# Predictions of a model fitted to DFT for materials that may not exist (not simulated directly)

1. HfV/Al$_{2}$O$_{3}$ interface, interfacial oxygen 7 nm⁻²: ML-DFT-r2SCAN (remark: a learned potential made the glass; this method failed a lab check) EWF 3.45 eV
2. C5 Cu4 Nb3 Se12 V3 [P3m1]: ML-r2SCAN+rVV10 modulus of elasticity in shear 35.6 GPa
3. Ca1 Li6 S8 Te2 U1 Y2 [P2/m]: ML-DFT-r2SCAN electronic dielectric permittivity ε$_{el}$ (r2SCAN meta-GGA) 5.98
4. a-Ca–B–Zr–O (33.3 at.% Ca, 7.3 at.% B, 5 at.% Zr and 54.3 at.% O): ML-r2SCAN+rVV10 (remark: a learned potential made the glass) E$_{form}$ -3.15 eV atom⁻¹
5. Si$_{0.5625}$Ge$_{0.40625}$Sn$_{0.03125}$/GaP$_{0.4375}$As$_{0.5625}$ interface on a (110) Si substrate: ML-HSE06+SOC (remark: this method failed a lab check) barrier height for electrons going from the first layer to the second layer 0.42 eV
6. Cl8 H2 Tl1 Zr1 [Pm]: ML-r2SCAN+rVV10 effective mass of electrons 4.9 m₀
7. ordered Ba$_{0.5}$Ca$_{0.5}$Au [Amm2]: ML-DFT-r2SCAN plasma energy ħω_p 3.91 eV
8. Ga1 Nb1 O5 Sr1 [C2/c], (110) slab, from the bulk band edges: ML-DFT-HSE06 ionization potential (IP) 7.37 eV
9. B-terminated VB$_{2}$ (0001) covered by Au (111): ML-r2SCAN+rVV10 (remark: this method failed a lab check) work of separation 2.31 J m-2
10. KSc(HPO3)2 [P63mc]: ML-DFT-HSE06 electronic part of the relative permittivity (ε$_{el}$) 2.53
11. MgSe$_{0.4375}$S$_{0.5625}$/ZnTe$_{0.5}$S$_{0.5}$ interface on a (001) MgS$_{0.5625}$Se$_{0.4375}$ substrate: ML-HSE06+SOC (remark: this method failed a lab check) barrier height for electrons going from the first layer to the second layer -0.15 eV
12. Cu3ZnS4 [I-42m]: ML-DFT-r2SCAN B$_{0}$ 88 GPa
13. NiPS$_{3}$ (001)/BaSnO$_{3}$ (100) heterointerface: ML-r2SCAN+rVV10 with HSE06 band edges barrier height for holes going from the film to the substrate -0.46 eV
14. amorphous Ti72Al15Mg13 oxynitride with 12% N: ML-r2SCAN+rVV10 (remark: a learned potential made the glass) E$_{form}$ -3.05 eV atom⁻¹
15. KTaO$_{3}$/Ba$_{0.5}$Pb$_{0.5}$Zr$_{0.5}$Ge$_{0.5}$O$_{3}$ interface on a (001) Sr$_{0.5}$Pb$_{0.5}$TiO$_{3}$ substrate: an ML model of a dielectric-dependent hybrid+SOC (remark: this method failed a lab check) barrier height for holes going from the first layer to the second layer -0.85 eV
16. S12 Ti7 [P-1], (001) slab: ML-DFT-r2SCAN workfunction 4.63 eV
17. Ir5 Mn8 Rh12 Zr5 [P3], (10-10) slab: ML-DFT-r2SCAN surface energy per unit area 2.27 J m-2
18. crystalline HfTiN2 on amorphous Al2O3: ML-DFT-r2SCAN (remark: a learned potential made the glass) rigid work of separation 1.70 J m-2
19. B7 Ge6 Lu1 O18 [P-3m1]: ML-r2SCAN+U (remark: without LO-TO splitting) highest phonon wavenumber at q = 0 (without LO–TO splitting) 1407 cm-1
20. CoIr4Ga3 [I4/mmm], (001) surface: ML-r2SCAN+rVV10 surface energy per unit area 2.42 J m-2
21. Bi2 Hf1 Na1 Sc2 Ta4 [P4/mmm], (001) slab: ML-DFT-r2SCAN surface energy per unit area 0.28 J m-2
22. Au2 Hf1 Mg1 O4 [P2/c], temperature: 300 K: ML-DFT-r2SCAN k$_{L}$ (no isotope scattering) 8.0 W m⁻¹ K⁻¹
23. TiN (110)/1L BiOCl contact: ML-r2SCAN+rVV10 with HSE06 band edges (remark: this method failed a lab check) n-SBH -0.41 eV
24. Pb1 S3 Te1 [Pna2$_{1}$]: ML-DFT-HSE06 electronic part of the relative permittivity (ε$_{el}$) 8.5